the CuPd(110)/TiO2-terminated strontium titanate (001) interface was studied in ML-r2SCAN+rVV10 with HSE06 band edges, where its φBn equals 0.54 eV.

amorphous Co49Mg36Al15 oxide was studied in ML-r2SCAN+rVV10 (remark: a learned potential made the glass), where its dens. equals 4.19 g cm⁻³.

Within ML-r2SCAN, amorphous Zr0.45Ti0.38Si0.17O2 (remark: a learned potential made the glass) is found to have a static k value of 19.9.

Within ML-r2SCAN, the (210) surface of Na3P (P213) is found to have a r2SCAN-calculated adsorption energy E_ads for NH3 of -0.61 eV.